Surrogate-model predictions

SrPd2(110) grown on MgPd(110); estimated r2SCAN+rVV10; separation work 2.33 J/m²
cubic La(111) grown on Ta2Se(001); estimated r2SCAN+rVV10; separation work 1.58 J/m²
Ti2O(01-11) grown on AlN(10-10); estimated r2SCAN+rVV10 (remark: this method failed a lab check: work of separation); separation work 2.5 J/m²
Pm-3m BaMoO3(110) on Pm-3m HoHg(100); estimated r2SCAN+rVV10; separation work 2.85 J/m²
LaPb3(111) grown on CdCl2(0001); estimated r2SCAN+rVV10 (remark: this method failed a lab check: work of separation); separation work 0.28 J/m²
Pmmn Ag3Sn(100) on Cmcm Pd3Te2(021); estimated r2SCAN+rVV10; separation work 1.64 J/m²
TaN(10-11) [P-6m2] grown on RuAl2(001); estimated r2SCAN+rVV10 (remark: this method failed a lab check: work of separation); separation work 3.97 J/m²
Pb2ZrTiO6(100) [perovskite (110)] grown on LiF(100); estimated r2SCAN+rVV10; separation work 0.5 J/m²
Pmn21 AgCu2PS4(010) on Cmcm CaPtO3(010); estimated r2SCAN+rVV10; separation work 0.91 J/m²
Na3PaF8(110) grown on CaF2(110); estimated r2SCAN+rVV10; separation work 0.56 J/m²
Nb2Se3(10-1) grown on CuAu3(110); estimated r2SCAN+rVV10; separation work 1.11 J/m²
Ag(110) grown on Ru(0001); estimated r2SCAN+rVV10; separation work 2.77 J/m²
NbTe4(100) grown on Na2S(110); estimated r2SCAN+rVV10 (remark: this method failed a lab check: work of separation); separation work 0.39 J/m²
MgGeP2(001) grown on CuScO2(11-20); estimated r2SCAN+rVV10; separation work 1.47 J/m²
Pm-3m YbIn(111) on Pbcn W2C(010); estimated r2SCAN+rVV10; separation work 3.34 J/m²
P63/mmc Zr(0001) on I4/mcm Mo5Si3(101); estimated r2SCAN+rVV10; separation work 4.29 J/m²
Ag(111) on Sn-ended Ti2SnC(0001) (211 MAX structure); estimated r2SCAN+rVV10 (remark: this method has passed no lab check, and failed one on pairs that react); ideal work of separation (W_sep) 1.77 J/m²
Pt(110) grown on TiSi2(010) [Cmcm]; estimated r2SCAN+rVV10; separation work 4.84 J/m²
InGaP2(112) [zincblende (110)] grown on ilmenite-type CaSnO3(10-14); estimated r2SCAN+rVV10; separation work 1.44 J/m²
Mo3Si(110) grown on MnF2(110); estimated r2SCAN+rVV10 (remark: this method failed a lab check: work of separation); separation work 1.63 J/m²
α-W(100) grown on NaYS2(10-11); estimated r2SCAN+rVV10 (remark: this method failed a lab check: work of separation); separation work 1.55 J/m²
HfB12(111) grown on FeGa3(111); estimated r2SCAN+rVV10 (remark: this method failed a lab check: work of separation); separation work 3.04 J/m²
Fm-3m Cu(100) on P42/nmc HfO2(101); estimated r2SCAN+rVV10 (remark: this method failed a lab check: work of separation); separation work 1.17 J/m²
Pd7Se4(010) grown on Cu(111); estimated r2SCAN+rVV10; separation work 2.44 J/m²